Calculated results with some random noise added

formula  space group  system  theory  remark  result
monoclinic HfO2  -  N on O's site next to interstitial F  approximate HSE06  N_O–F_i(0) can rearrange into a lower defect; N_O–F_i can rearrange into a lower defect  0/-2 transition level relative to the CBM (downward) 3 eV
zinc-blende GaAs  F-43m  vacant As site adjacent to substitutional Se on the As site  approximate HSE06  the host may rearrange around Se_As–v_As(0); Se_As–v_As(-2) can rearrange into a lower defect; Se_As–v_As can rearrange into a lower defect  0/-2 level below the conduction band minimum 0.11 eV